Estimates, from a fitted model

For each compound: ML-estimated elastic stiffness c_11 [GPa]; ML-estimated Debye temperature [kelvin]; ML-estimated coefficient of thermal conductivity [W/(m K)]; ML-estimated maximum zone-centre phonon frequency [cm⁻¹]
PrAu4As12: 140, 239, 1.63, 260
Hf0.25Zr0.75N0.996: 525, 512, 64, 530
CaTiAgAlO5: 220, 499, 1.85, 830
Rb2CaCd2F8: 100, 289, 1.26, 470
K3AlCd2F10: 100, 335, 1.89, 580
Cu2.9492Al0.9088Be0.1278Au0.0142 (Fm-3m, #225): 150, 346, 98, 380
Cs2RbZnBr5: 24, 120, 0.448, 200
PrO6: 59, 250, 1.46, 1200
Ag2K2TeO5: 100, 255, 1.31, 640
Mo3Sb6.6Te0.4: 180, 285, 4.26, 260
Sb0.53As1.47: 120, 249, 5.7, 220
Ta0.22Fe0.78: 260, 373, 16.5, 320
Fe3Ge4: 220, 396, 2.24, 310
ordered Cs1.5Na0.5CrO4: 52, 234, 1.28, 930
Pr0.95Nd0.05Pt3N (Pm-3m, #221): 270, 229, 11.0, 450
BeAs2 (P41212): 110, 412, 21.3, 540